Estimates for ideal, clean interfaces

estimated r2SCAN+rVV10 predicts that Hf(0001)/Pt2Si3(10-10) has a work of separation of 3.71 J/m².